Values estimated by a neural network for materials that may not exist (not first-principles results):

formula, space group, system, theory, remark, result
AgSnO(AsO4), "C2/c, monoclinic", Al atom occupying a Sn lattice site, ML-r2SCAN with HSE06 band edges, further charges may be stable, transition level above valence band (0/-1) 1.22 eV
"amorphous hafnium niobium silicon aluminum oxide (Nb/(Hf+Nb+Si+Al) = 0.24, Si/(Hf+Nb+Si+Al) = 0.2, Al/(Hf+Nb+Si+Al) = 0.03)", -, -, ML-r²SCAN, a learned potential made the glass, static dielectric constant 14.9
MoRuSi, "Pnma, orthorhombic", -, ML-r²SCAN, -, shear modulus 98 GPa
BaAu2In2, "P2_1/m, monoclinic", "neutral In vacancy, indium-rich environment", ML-r²SCAN, -, formation energy 1.17 eV
(331)-oriented Y2Si2O7 surface, "Fd-3m, cubic", -, ML-RPBE, -, adsorption energy of O by RPBE 2.01 eV
cubic PrH2(111)/monoclinic Al2O3(100), -, -, ML-r2SCAN+rVV10 with HSE06 band edges, this method failed a lab check; 4f levels left out, electron barrier 1.45 eV
cubic TiRe(111)/cubic Si(110), -, -, ML-r2SCAN+rVV10, this method failed a lab check, work of separation 4.58 J/m²
RbAlO2, "R-3m, rhombohedral", -, "ML-r2SCAN, quasi-harmonic to first order", -, mean linear thermal expansion at 300 K by r2SCAN 12.9 10⁻⁶/K
Ti4SiAl4N, "P6_3/mmc, hexagonal", -, ML-r²SCAN, -, shear modulus 92 GPa
LuBiO3, "C2/c, monoclinic", N atom occupying an O lattice site, ML-r2SCAN with HSE06 band edges, further charges may be stable, transition level above valence band (0/-1) 1.66 eV
"R-3c AlF3(10-14) on Fm-3m Cu(110), fit 3", -, -, ML-r2SCAN+rVV10, this method failed a lab check, work of separation 0.77 J/m²
BaZr0.75Ti0.25O3/AgTa0.75Nb0.25O3 on Ba0.5Pb0.5Zr0.5Sn0.5O3(001), -, -, an ML model of a dielectric-dependent hybrid + spin-orbit coupling, this method failed a lab check, electron barrier from the first layer into the second -0.71 eV